These calculated values have been blurred a little, so none is exact

compound & symmetry & case & method & result \\
\hline
wurtzite gallium(III) nitride & P6₃mc, #186 & vacancy-assisted diffusion of substitutional hafnium on gallium sites, charge state -2 & approximate DFT (r2SCAN) & migration energy in the (0 0 1) plane 2.64 eV \\
zinc-blende aluminium arsenide & F4̄3m, #216 & beryllium diffusing interstitially, charge state +2 & approximate hybrid DFT (HSE06) & migration barrier for 3D percolation 1.29 eV \\